## trigonal CaHf4Tl4Zn3F28 [P-3m1], (0001)-oriented surface
ML-r²SCAN results
predicted gap at face: 5.62 eV

## monoclinic TmTe2 [P2_1/c], (10-1)-oriented surface
ML-r2SCAN+rVV10 results
remark: 4f levels left out
predicted gap at face: 0.18 eV